Rough figures, taken from calculations and perturbed at random.

According to approximate DFT-r2SCAN, the complex binding energy ((F_i–F_i)^{2-} from F_i^{1-} + F_i^{1-}, energy cost of separating the pair) for a fluorine interstitial neighboring a fluorine interstitial (F_i–F_i) in α-calcium difluoride equals about -0.1 eV.
The approximate DFT-r2SCAN result for the complex binding energy ((N_O–Zn_Ga)^{3+} from N_O^{4+} + Zn_Ga^{1-}, energy cost of separating the pair) of N on O's site next to Zn on Ga's site in InGaZnO4 (P2/m, an ordered alloy) (remark: N_O–Zn_Ga(+3) may not be converged; N_O(+4) may not be converged) is 1.95 eV.
Note on nitrogen on the oxygen site neighboring zirconium on the silicon site (NO–ZrSi) in low quartz (silicon(IV) oxide): complex binding energy (Fermi energy at mid-gap, energy cost of separating the pair) with approximate DFT-HSE06 is about -0.2 eV.
In approximate DFT-HSE06, the complex binding energy (Fermi energy at the valence band edge, energy cost of separating the pair) associated with La on Hf's site next to Ti on Hf's site in HfSiO4 (I41/amd) is 0.36 eV.
The approximate DFT-HSE06 data give the complex binding energy ((Ge_Si–V_Si)^{1+} from Ge_Si^{0} + V_Si^{1+}, energy cost of separating the pair) for Ge on Si's site next to a vacancy of Si in diamond cubic Si (Fd-3m) as about 0.19 eV.
